Neural-network predictions for materials that may not exist (not simulated directly):

compound & symmetry & theory & low-frequency dielectric constant \\
\hline
Bi$_{6}$Sn$_{4}$Cu$_{3}$RaO$_{21}$ & P4/mmm, No. 123 & ML-r2SCAN+U, with HSE06's ε∞ & 36 \\
MoK$_{2}$Br$_{5}$ & C2/m, No. 12 & ML-r2SCAN+U and HSE06 & 6.3 \\